formula	space group	method	plasma frequency [eV]
Sr2FeW2	C2/c	ML-r²SCAN	2.14